Estimated by a model fitted to DFT

1. tetragonal Zr₃Te(110) deposited on hexagonal YB₂(112̄0): ML-r2SCAN+rVV10 work of separation 3.37 J/m²
2. GdFeO3-type SrRuO₃(010) deposited on cubic ScPt(110): ML-r2SCAN+rVV10 work of separation 4.28 J/m²
3. P63mc GaN(11-20) on R-3c LaAlO3(11-20): ML-r2SCAN+rVV10 work of separation 1.44 J/m²
4. hexagonal NbN(101̄2) deposited on cubic Sc₃InN(100): ML-r2SCAN+rVV10 work of separation 3.59 J/m²
5. orthorhombic Ca₂SnO₄(010) deposited on chalcopyrite-type CuPN₂(110): ML-r2SCAN+rVV10 work of separation 1.81 J/m²
6. orthorhombic SnS(100) deposited on hexagonal BeO(101̄0): ML-r2SCAN+rVV10 work of separation 0.47 J/m²
7. monoclinic Ni₃Sn₄(100) deposited on cementite-type Cr₃C(011): ML-r2SCAN+rVV10 work of separation 4.08 J/m²
8. cubic NiMnSb(100) deposited on cubic GaAs(110): ML-r2SCAN+rVV10 (remark: this method failed a lab check: work of separation) work of separation 1.82 J/m²
9. P-421m BaSe3(101) on F-43m GaSb(111)B: ML-r2SCAN+rVV10 work of separation 0.83 J/m²
10. cubic Co₂MnSi(111) deposited on orthorhombic ZrTe₅(010): ML-r2SCAN+rVV10 work of separation 1.86 J/m²
11. cubic IrP₃(100) deposited on orthorhombic CaSnO₃(010): ML-r2SCAN+rVV10 work of separation 1.38 J/m²
12. Fm-3m DyH2(111) on P63/mmc Ti(0001): ML-r2SCAN+rVV10 work of separation 2.5 J/m²
13. orthorhombic K₂SO₄(100) deposited on orthorhombic AlGaN₂(100) [wurtzite (11-20)]: ML-r2SCAN+rVV10 work of separation 0.67 J/m²
14. cubic RuAl(100) deposited on rhombohedral Ni₃C(112̄3): ML-r2SCAN+rVV10 work of separation 4.77 J/m²
15. Pnnm PtGe2(110) on I222 Ag2BaSnSe4(010): ML-r2SCAN+rVV10 (remark: this method failed a lab check: work of separation) work of separation 0.74 J/m²
16. Fm-3m TaN(100) on Pnnm CaBr2(110): ML-r2SCAN+rVV10 (remark: this method failed a lab check: work of separation) work of separation 0.45 J/m²
17. tetragonal CdGeAs₂(100) deposited on hexagonal LiO(0001): ML-r2SCAN+rVV10 work of separation 0.66 J/m²
18. hexagonal VB₂(101̄1) deposited on cubic TbHg(111): ML-r2SCAN+rVV10 work of separation 2.74 J/m²
19. NaCl-type InTe(111) deposited on hexagonal Ta₂GaC(0001): ML-r2SCAN+rVV10 work of separation 2.54 J/m²
20. tetragonal CuGaSe₂(110) deposited on tetragonal Na₃PaF₈(110): ML-r2SCAN+rVV10 work of separation 0.36 J/m²
21. cubic Mo₃Ga(111) deposited on trigonal CaZn₂P₂(0001): ML-r2SCAN+rVV10 (remark: this method failed a lab check: work of separation) work of separation 3.17 J/m²
22. monoclinic TiO(201) deposited on cubic TlBr(110): ML-r2SCAN+rVV10 (remark: this method failed a lab check: work of separation) work of separation 0.9 J/m²
23. P4/mbm Nb3B2(100) on Cmcm NiB(111): ML-r2SCAN+rVV10 work of separation 4.31 J/m²
24. P4/mmm CoPt(101) on R-3c GaF3(01-12): ML-r2SCAN+rVV10 (remark: this method failed a lab check: work of separation) work of separation 0.52 J/m²
25. cubic PmPo(100) deposited on cubic BaZrO₃(100): ML-r2SCAN+rVV10 (remark: this method failed a lab check: work of separation) work of separation 0.9 J/m²
26. delafossite PtCoO₂(0001) deposited on hexagonal Zr₅Al₃C(0001): ML-r2SCAN+rVV10 work of separation 6.25 J/m²
27. Fm-3m NaBr(100) on Ibam SiSe2(010): ML-r2SCAN+rVV10 work of separation 0.23 J/m²
28. tetragonal YPO₄(100) deposited on tetragonal Ba₂ZrO₄(110): ML-r2SCAN+rVV10 work of separation 1.38 J/m²
29. cubic Rb₂SnCl₆(111) deposited on orthorhombic RuAs₂(001): ML-r2SCAN+rVV10 work of separation 0.65 J/m²
30. R-3m GeSb2Te4(0001) on F-43m CdSe(111)A: ML-r2SCAN+rVV10 work of separation 0.29 J/m²
31. 1:2 ordered perovskite Ba₃MgNb₂O₉(101̄2) deposited on tetragonal BaHfN₂(001): ML-r2SCAN+rVV10 work of separation 0.67 J/m²
32. L12 VRh₃(110) deposited on tetragonal MgF₂(110): ML-r2SCAN+rVV10 (remark: this method failed a lab check: work of separation) work of separation 0.85 J/m²